{"compound": "hexagonal zinc monoxide", "space_group": "P63mc", "system": "substitutional Cr impurity at the Zn site (CrZn), in the growth regime where the defect forms most readily", "method": "ML-r2SCAN with HSE06 band edges", "remark": "further charges may be stable", "defect formation enthalpy with the Fermi energy at midgap [eV]": -0.34}
{"compound": "monoclinic Cd3Be2Se5", "space_group": "C2", "system": "(221) face", "method": "ML-DFT (r2SCAN)", "surface energy per unit area [J/m²]": 0.40}